Estimates from a network trained on simulations for known or invented materials (not calculations)

With ML-r2SCAN+rVV10, we obtain for the (110) monoclinic BaGd2Si2S8 surface (Cc, no. 9) an ionization energy of 5.99 eV.
Calculations on the (001) surface of NaSr(BF4)(SO4) (Pmmn) with ML-r²SCAN yield an ionization energy of 7.48 eV.
With ML-r²SCAN, we obtain for the (132) surface of Al6TeO12 (P-1) an ionization energy of 7.16 eV.
Calculations on the (100) surface plane of monoclinic Mg2(TiH2O2N)(BO3) (P21, no. 4) with ML-r2SCAN+rVV10 yield an ionization energy of 6.07 eV.